Estimated by a model fitted to DFT

When Pm-3m CsBr(110) on C2/m BaBiO3(111) is calculated with ML-estimated r²SCAN+rVV10, the interfacial work of separation is 0.5 J/m^2.
We ran ML-estimated r²SCAN+rVV10 on FeNi(101) grown on aluminum antimonide (111)A (remark: this method failed a lab check: work of separation) and found that its interfacial work of separation is 2.1 J/m^2.